## B5NbN4 (space group C2/m)
ML-r²SCAN results
ΔHf: -0.93 eV atom⁻¹

## Ta4Au2C3 (space group P-3m1), point defect V_Au^0, Au-rich chemical potentials
ML-r²SCAN results
E_form: 0.88 eV

## Mg3Ti2Si2O11 (space group P-1)
ML-HSE06 results
ΔHf: -2.99 eV atom⁻¹

## Ti3Pt on amorphous SiO2
ML-r²SCAN results
remark: a learned potential made the glass; this method failed a lab check
effective gate work function φm,eff: 3.82 eV

## GaSb with an a-La0.7P0.3O1.5 overlayer
ML-r2SCAN with hybrid band edges results
remark: a learned potential made the glass; this method failed a lab check
conduction band offset (CBO, La0.7P0.3O1.5 relative to GaSb): 2.84 eV

## Cd2CoO4 (space group Fd-3m)
ML-r2SCAN, quasi-harmonic to first order results
r2SCAN-calculated average linear thermal expansivity at T = 300 K: 7.3 ppm/K

## a-SiO2/a-HfO2 interface with Ta–V oxide interlayer (cation ratio 75:25)
ML-r²SCAN results
remark: a learned potential made the glass; this method failed a lab check; the HfO2 is largely crystalline
threshold voltage shift: -0.285 V

## TiCo (space group Pm-3m), (211) surface plane
ML-LDA results
surface energy σ: 2.66 J m⁻²